Formula  Symmetry  Functional  Highest polar longitudinal optical phonon frequency [cm-1]
BaBAsS4  Pnma  ML-r2SCAN+rVV10 and r2SCAN  921
IrAsP  P2_13  ML-DFT (r2SCAN)  409
Cs3AlS3  P21/c  ML-DFT (r2SCAN)  473
LuSbO4  Cmmm  ML-DFT (r2SCAN)  782
Zr2FeSb2  P6_3mc  ML-r2SCAN+rVV10 and r2SCAN  274
CuSn5AuSe5  Amm2  ML-r2SCAN and r2SCAN+rVV10  199
GaB4As5  C2  ML-r2SCAN+rVV10 and r2SCAN  748
Sr3InAlO6  R-3c  ML-DFT (r2SCAN)  645
ReWO2F8  P2_1/c  ML-r2SCAN+rVV10 and r2SCAN  1067
nickel bromate (Ni(BrO3)2)  P2_1  ML-r2SCAN+U and HSE06  881
SrLaAsSe  R3m  ML-r2SCAN+rVV10 and r2SCAN  211
ZrZn2SiO6  Pnma  ML-DFT (r2SCAN)  1030
Ba3Mn2O7  I4/mmm  ML-r2SCAN+U and PBEsol+U  616
LiRbHVO3  P1  ML-r2SCAN+rVV10 and r2SCAN  1998
Mg3Te4O11  P-1  ML-DFT (r2SCAN)  824
BaSc2S4  Pmmn  ML-r2SCAN and HSE06  392
Cs3LaBi2Se10  P-1  ML-r2SCAN and r2SCAN+rVV10  247
Be3ZnNi2C12N12  P21  ML-r2SCAN+rVV10 and HSE06  2344
Ni2AlO2(BO3)  Pbam  ML-r2SCAN+U and HSE06  1406
Cu2NiVS4  P-42m  ML-r2SCAN+U and HSE06  461
Ca3ZnZrO6  R-3c  ML-r2SCAN+U and HSE06  673
CaDy6Sc2ZnS14  P-1  ML-r2SCAN and HSE06  379
BaSrCdP2  Cmc21  ML-r2SCAN+rVV10 and r2SCAN  290
K3PS4  Pnma  ML-r2SCAN+rVV10 and r2SCAN  567